* Y8MgNi2Al(103) surface (Imm2, no. 44): ML-RPBE adsorption energy of OH by RPBE -2.44 eV
* Ca7PtSn16O32(101) surface (P1, no. 1), from the bulk band edges: ML-HSE06 ionization energy 5.07 eV
* Rh2NiAl3 (P31m, no. 157): ML-r²SCAN predicted band gap 0.00 eV
* melt-quenched amorphous Te-Se-Al-Sb (31 at.% Se, 17 at.% Al and 16 at.% Sb, balance Te): ML-r2SCAN+D3 (remark: a learned potential made the glass) predicted gap without tail states 1.34 eV
* CoInTeO6 (P42nm, no. 102): ML-r2SCAN+U hole mass 4.2 m_e
* C24H32CaN4O14S2 (P-1, no. 2): ML-HSE06 predicted band gap 3.44 eV
* Mg2SSe (Cm, no. 8), S self-interstitial (S_i): ML-r2SCAN+rVV10 with HSE06 band edges (remark: further charges may be stable) transition level above valence band (0/-1) 2.90 eV
* silicon(IV) oxide (P3221, no. 154), C-on-O substitution (C_O): ML-PBE0 (remark: further charges may be stable) transition level above valence band (0/-1) 5.78 eV
* Y11BTe7Rh2S (C2/m): ML-HSE06 predicted band gap 0.00 eV
* cubic SiGe(110)/monoclinic BiVO4(11-1) interface, lattice match 4: ML-r2SCAN+rVV10 with HSE06 band edges valence offset (film less substrate) 2.50 eV
* KBa3Sr4Ir4Nb4O24 (P-42m, no. 111), neutral O vacancy (V_O), O-rich: ML-r²SCAN formation energy 4.21 eV
* Na10HfGeAs6 (P3, no. 143): ML-r2SCAN and r2SCAN+rVV10 static dielectric constant 12.2
* Fr12TeH4S3 (I-42m): ML-HSE06 predicted band gap 2.30 eV
* Rb15Al9In6Sb6Au4(01-12) surface (R-3m, no. 166), from the bulk band edges: ML-r2SCAN+rVV10 ionization energy 2.65 eV
* Fe(110) bonded to molybdite-structured MoO3(100): ML-r2SCAN+rVV10 with HSE06 band edges electron barrier 0.38 eV
* Ca3SO6 (R-3, no. 148): ML-r2SCAN, quasi-harmonic to first order mean linear thermal expansion at 300 K by r2SCAN 8.5 10⁻⁶/K